Formula & Symmetry & Theory & Density-of-states mass m$_{d}$* for holes [m_e] \\
\hline
orthorhombic FrTaLa$_{2}$O$_{6}$ & Pmn2$_{1}$ & ML-r2SCAN meta-GGA & 8.7 \\
monoclinic AlPOSe$_{3}$ & P2$_{1}$/c & ML-r2SCAN meta-GGA & 2.36 \\